Machine-learning estimates, not calculations

{"compound": "Fm-3m NaI(100) on Pnnm PtO2(110)", "method": "ML-estimated r2SCAN+rVV10", "work of separation [J/m²]": 0.79}
{"compound": "Ca(111)/Ni3Sn4(001)", "method": "ML-estimated r2SCAN+rVV10", "work of separation [J/m²]": 1.87}
{"compound": "Mo5Si3(101)/AlInN2(010) [wurtzite (10-10)]", "method": "ML-estimated r2SCAN+rVV10", "remark": "this method failed a lab check: work of separation", "work of separation [J/m²]": 2.97}
{"compound": "Sb2Te(0001)/PdAs2(111)", "method": "ML-estimated r2SCAN+rVV10", "work of separation [J/m²]": 1.06}
{"compound": "Fm-3m SrTe(100) on Pm-3m BaZrO3(100)", "method": "ML-estimated r2SCAN+rVV10", "work of separation [J/m²]": 0.65}
{"compound": "Ru5Si3(010)/RbHoS2(0001)", "method": "ML-estimated r2SCAN+rVV10", "remark": "this method failed a lab check: work of separation", "work of separation [J/m²]": 0.42}
{"compound": "Nb5N6(10-10)/Ba2ZrS4(001)", "method": "ML-estimated r2SCAN+rVV10", "remark": "this method failed a lab check: work of separation", "work of separation [J/m²]": 1.91}
{"compound": "LaBi(100)/ThO2(111)", "method": "ML-estimated r2SCAN+rVV10", "remark": "this method failed a lab check: work of separation", "work of separation [J/m²]": 0.75}
{"compound": "MoSe2(0001)/ScPO4(100)", "method": "ML-estimated r2SCAN+rVV10", "work of separation [J/m²]": 0.37}
{"compound": "TiAl(001)/TaAs(103)", "method": "ML-estimated r2SCAN+rVV10", "work of separation [J/m²]": 4.07}
{"compound": "cubic TaN(100)/PbBr2(100)", "method": "ML-estimated r2SCAN+rVV10", "remark": "this method failed a lab check: work of separation", "work of separation [J/m²]": 0.98}
{"compound": "PrHg(111)/Ni2B(110)", "method": "ML-estimated r2SCAN+rVV10", "work of separation [J/m²]": 3.13}
{"compound": "MoO3(100)–NiAl(110) interface", "method": "ML-estimated r2SCAN+rVV10", "remark": "this method failed a lab check: a work of adhesion's change between two substrates", "work of separation [J/m²]": 1.33}
{"compound": "NbB2(10-11)/PtGe2(110)", "method": "ML-estimated r2SCAN+rVV10", "work of separation [J/m²]": 1.6}
{"compound": "V2B3(010)/RuO2(100)", "method": "ML-estimated r2SCAN+rVV10", "work of separation [J/m²]": 5.1}
{"compound": "F-43m AlAs(110) on Cmc21 SrBi2Ta2O9(100)", "method": "ML-estimated r2SCAN+rVV10", "work of separation [J/m²]": 1.38}